Surrogate-model predictions

ML-estimated r2SCAN+rVV10 predicts that orthorhombic hafnium monosilicide (110)/cubic silver iodide (110) (remark: this method failed a lab check: work of separation) has a work of separation of 1.13 J/m².

ML-estimated r2SCAN+rVV10 gives hexagonal Ti2AlC(0001)/cubic Ti3InN(111) a work of separation of 4.92 J/m².

ML-estimated r2SCAN+rVV10 gives orthorhombic molybdenum diphosphide (010)/monoclinic scandium niobate (010) (remark: this method failed a lab check: work of separation) a work of separation of 0.53 J/m².

ML-estimated r2SCAN+rVV10 predicts that cubic lithium chloride (100)/orthorhombic indium monosulfide (100) has a work of separation of 0.18 J/m².

ML-estimated r2SCAN+rVV10 gives cubic titanium nitride (100)/tetragonal NbRu(101) a work of separation of 3.31 J/m².

ML-estimated r2SCAN+rVV10 gives Pnma Ni2Si(001) on C2/m TaTe2(20-1) a work of separation of 1.21 J/m².

ML-estimated r2SCAN+rVV10 predicts that cubic trimolybdenum silicide (100)/orthorhombic Zr3AlN(021) has a work of separation of 4.01 J/m².

ML-estimated r2SCAN+rVV10 predicts that Pnma NiSi(001) on Pm-3m PrMg(100) has a work of separation of 3.02 J/m².

ML-estimated r2SCAN+rVV10 predicts that rhombohedral bismuth selenide (0001)/orthorhombic Cs2Se3(110) has a work of separation of 0.26 J/m².

ML-estimated r2SCAN+rVV10 gives hexagonal carbon(0001)/tetragonal hafnium dihydride (112) a work of separation of 1.09 J/m².

ML-estimated r2SCAN+rVV10 gives Pm-3m CoGa(111) on P-3m1 La2O3(0001) (remark: this method failed a lab check: work of separation) a work of separation of 2.09 J/m².

ML-estimated r2SCAN+rVV10 gives monoclinic zirconium tritelluride (001)/rhombohedral copper aluminum oxide (01-12) (remark: this method failed a lab check: work of separation) a work of separation of 0.43 J/m².

ML-estimated r2SCAN+rVV10 gives orthorhombic titanium monosilicide (001)/trigonal magnesium chloride (0001) (remark: this method failed a lab check: work of separation) a work of separation of 0.41 J/m².

ML-estimated r2SCAN+rVV10 predicts that Hf(0001) on N-ended Ti3AlN(111) (antiperovskite structure) (remark: this method has passed no lab check, and failed one on pairs that react) has a work of separation of 4.19 J/m².

ML-estimated r2SCAN+rVV10 predicts that cubic lead(100)/tetragonal calcium molybdate (001) (remark: this method failed a lab check: work of separation) has a work of separation of 0.37 J/m².

ML-estimated r2SCAN+rVV10 gives orthorhombic SrSn(001)/tetragonal zinc tin antimonide (100) (remark: this method failed a lab check: work of separation) a work of separation of 1.06 J/m².

ML-estimated r2SCAN+rVV10 predicts that cubic YIr2(111)/tetragonal niobium tetratelluride (111) has a work of separation of 2.67 J/m².

ML-estimated r2SCAN+rVV10 gives orthorhombic dinickel silicide (001)/tantalum nitride (11-20) [P-6m2] a work of separation of 4.2 J/m².

ML-estimated r2SCAN+rVV10 predicts that hexagonal trititanium aluminide (0001)/trigonal dititanium oxide (10-10) has a work of separation of 4.67 J/m².

ML-estimated r2SCAN+rVV10 predicts that tetragonal niobium phosphide (001)/hexagonal rhenium(0001) has a work of separation of 4.94 J/m².

ML-estimated r2SCAN+rVV10 predicts that cubic LiGa(110)/cubic ScNi2(111) has a work of separation of 2.8 J/m².

ML-estimated r2SCAN+rVV10 gives tetragonal dihafnium silicide (001)/cubic ScPtSb(100) (remark: this method failed a lab check: work of separation) a work of separation of 2.92 J/m².

ML-estimated r2SCAN+rVV10 predicts that cubic tantalum(100)/monoclinic Pt3Si(11-1) has a work of separation of 4.85 J/m².

ML-estimated r2SCAN+rVV10 predicts that Pb(001) on RhSi(001) (FeSi structure) (remark: this method has passed no lab check, and failed one on pairs that react) has a work of separation of 1.44 J/m².

ML-estimated r2SCAN+rVV10 gives hexagonal Hf5Si3(0001)/trigonal lanthanum oxysulfide (0001) (remark: this method failed a lab check: work of separation) a work of separation of 1.81 J/m².

ML-estimated r2SCAN+rVV10 gives hexagonal scandium diboride (0001)/rhombohedral SmSI(0001) (remark: this method failed a lab check: work of separation) a work of separation of 0.98 J/m².

ML-estimated r2SCAN+rVV10 predicts that P4132 Nb3Al2C(100) on Cmcm ZrSi2(010) has a work of separation of 3.76 J/m².

ML-estimated r2SCAN+rVV10 gives orthorhombic ruthenium diboride (110)/tetragonal copper indium sulfide (110) (remark: this method failed a lab check: work of separation) a work of separation of 1.74 J/m².

ML-estimated r2SCAN+rVV10 gives tetragonal ruthenium dioxide (100)/cubic xenon(100) (remark: this method failed a lab check: work of separation) a work of separation of 0.21 J/m².

ML-estimated r2SCAN+rVV10 gives Ru-terminated ruthenium monosilicide (111) (caesium chloride type) with an Al3Sc(111) overlayer (remark: this method has passed no lab check, and failed one on pairs that react) a work of separation of 3.68 J/m².

ML-estimated r2SCAN+rVV10 gives cubic cesium zirconium chloride (111)/rhombohedral RbHoS2(0001) a work of separation of 0.25 J/m².

ML-estimated r2SCAN+rVV10 predicts that cubic V3Ge(110)/cubic iridium triarsenide (110) (remark: this method failed a lab check: work of separation) has a work of separation of 4.4 J/m².